Q: What does ML-r2SCAN give for LiIrSn2 [Fm-3m]?
A: The shear modulus of elasticity is 25.3 GPa.

Q: What does ML-r2SCAN give for Cu3Ag2GeMo2O12 [C2/m]?
A: The shear modulus of elasticity is 28.6 GPa.

Task: estimate the ML-r2SCAN result for Ti5Ga4Au [#123].
Answer: shear modulus of elasticity 73 GPa

Q: What does ML-r2SCAN give for Sr3Al2Ni5Os12Pt4 [R-3m]?
A: The shear modulus of elasticity is 76 GPa.

Q: What does ML-r2SCAN give for Ca3Ga3CoMoP5 [P1]?
A: The shear modulus of elasticity is 40.1 GPa.

Task: estimate the ML-r2SCAN result for HgCd2 [I4/mmm].
Answer: shear modulus of elasticity 10.9 GPa

Q: What does ML-r²SCAN+rVV10 give for Nb2PtSe4S2 [#12]?
A: The shear modulus of elasticity is 23.8 GPa.

Task: estimate the ML-r2SCAN result for InGaBiSb [#129].
Answer: shear modulus of elasticity 15.2 GPa

Task: estimate the ML-r2SCAN result for CsAcSc2Te6 [#148].
Answer: shear modulus of elasticity 7.3 GPa

Task: estimate the ML-r2SCAN result for KCuAsO4 [I-4].
Answer: shear modulus of elasticity 21.4 GPa

Q: What does ML-r²SCAN+rVV10 give for NaGeP [#186]?
A: The shear modulus of elasticity is 30.1 GPa.

Task: estimate the ML-r²SCAN+U result for HfV2(P2O7)2 [#2].
Answer: shear modulus of elasticity 53 GPa